Estimates for ideal, clean interfaces

crystal  functional  remark  result
Ti6Ge5(011)/NbP(101) junction  ML-estimated r²SCAN+rVV10  -  work per unit area to separate the interface into two free surfaces 3.55 J m-2
SrNb4O6(001)/ScAl3(111) junction  ML-estimated r²SCAN+rVV10  -  work per unit area to separate the interface into two free surfaces 1.23 J m-2
Rb2O(110)/HgF2(110) junction  ML-estimated r²SCAN+rVV10  -  work per unit area to separate the interface into two free surfaces 1.94 J m-2
HfO2(−111) (baddeleyite type)–Ag(111) interface  ML-estimated r²SCAN+rVV10  this method failed a lab check: a work of adhesion's change between two substrates  reversible work per unit area to separate the interface into two free surfaces 0.76 J m-2
Mg(0001) on MoO3(100) (molybdite structure)  ML-estimated r²SCAN+rVV10  this method failed a lab check: a work of adhesion's change between two substrates  reversible work per unit area to separate the interface into two free surfaces 3.06 J m-2
BaNbO3(110)/Zr5Te6(11-20) junction  ML-estimated r²SCAN+rVV10  -  work per unit area to separate the interface into two free surfaces 1.27 J m-2
TaN(11-20) [P-62m]/SrHg(110) junction  ML-estimated r²SCAN+rVV10  -  work per unit area to separate the interface into two free surfaces 1.75 J m-2
La4Ti3O12(0001)/rhombohedral LaAlO3(0001) junction  ML-estimated r²SCAN+rVV10  -  work per unit area to separate the interface into two free surfaces 1.71 J m-2
Ti2AlN(0001)/Mg4Nb2O9(0001) junction  ML-estimated r²SCAN+rVV10  this method failed a lab check: work of separation  work per unit area to separate the interface into two free surfaces 2.95 J m-2
GaAs(111)B/RbHoS2(0001) junction  ML-estimated r²SCAN+rVV10  -  work per unit area to separate the interface into two free surfaces 0.57 J m-2
NdCd(110)/ZrGe2(021) junction  ML-estimated r²SCAN+rVV10  -  work per unit area to separate the interface into two free surfaces 2.13 J m-2
YH2(111)/PbSe(100) junction  ML-estimated r²SCAN+rVV10  this method failed a lab check: work of separation  work per unit area to separate the interface into two free surfaces 1.14 J m-2
CoSi2(111)/Ag2GeS3(010) junction  ML-estimated r²SCAN+rVV10  this method failed a lab check: work of separation  work per unit area to separate the interface into two free surfaces 1.61 J m-2
SiTe2(0001)/HfH2(112) junction  ML-estimated r²SCAN+rVV10  -  work per unit area to separate the interface into two free surfaces 1.85 J m-2
Nb4O5(101)/Co2FeAl(111) junction  ML-estimated r²SCAN+rVV10  -  work per unit area to separate the interface into two free surfaces 2.96 J m-2
In(101)/Na2Te(110) junction  ML-estimated r²SCAN+rVV10  this method failed a lab check: work of separation  work per unit area to separate the interface into two free surfaces 0.45 J m-2
TaB(111)/MgF2(110) junction  ML-estimated r²SCAN+rVV10  this method failed a lab check: work of separation  work per unit area to separate the interface into two free surfaces 0.86 J m-2
Fd-3m MgCu2(100) on Im-3m Na(110)  ML-estimated r²SCAN+rVV10  -  work per unit area to separate the interface into two free surfaces 1.28 J m-2
BaPd(010)/YNiSb(100) junction  ML-estimated r²SCAN+rVV10  this method failed a lab check: work of separation  work per unit area to separate the interface into two free surfaces 1.37 J m-2
P-421m BaS3(101) on Cmcm InPO4(010)  ML-estimated r²SCAN+rVV10  -  work per unit area to separate the interface into two free surfaces 0.88 J m-2
HfSe2(0001)/Bi2Te2Se(0001) junction  ML-estimated r²SCAN+rVV10  -  work per unit area to separate the interface into two free surfaces 0.24 J m-2
RbCl(100)/ScN(100) junction  ML-estimated r²SCAN+rVV10  -  work per unit area to separate the interface into two free surfaces 0.37 J m-2
ScRh3(100)/Mg3Sb2(0001) junction  ML-estimated r²SCAN+rVV10  this method failed a lab check: work of separation  work per unit area to separate the interface into two free surfaces 2.95 J m-2
NbSe2(0001)/MgF2(110) junction  ML-estimated r²SCAN+rVV10  this method failed a lab check: work of separation  work per unit area to separate the interface into two free surfaces 0.25 J m-2
CaAg(001)/Ni3Ge(110) junction  ML-estimated r²SCAN+rVV10  -  work per unit area to separate the interface into two free surfaces 2.69 J m-2
LaOF(100)/InI(010) junction  ML-estimated r²SCAN+rVV10  -  work per unit area to separate the interface into two free surfaces 0.58 J m-2
WC(11-20)/CoAl(110) junction  ML-estimated r²SCAN+rVV10  -  work per unit area to separate the interface into two free surfaces 4.19 J m-2
YZn(100)/LaGa2(10-11) junction  ML-estimated r²SCAN+rVV10  -  work per unit area to separate the interface into two free surfaces 2.08 J m-2
LaBO3(101)/ferroelectric orthorhombic HfO2(100) junction  ML-estimated r²SCAN+rVV10  -  work per unit area to separate the interface into two free surfaces 1.6 J m-2
HfSi2(010)/Lu2O3(100) junction  ML-estimated r²SCAN+rVV10  this method failed a lab check: work of separation  work per unit area to separate the interface into two free surfaces 1.56 J m-2
YInO3(10-10)/ZnGa2Te4(100) junction  ML-estimated r²SCAN+rVV10  -  work per unit area to separate the interface into two free surfaces 0.41 J m-2
NdZn(110)/TiRu(111) junction  ML-estimated r²SCAN+rVV10  -  work per unit area to separate the interface into two free surfaces 3.49 J m-2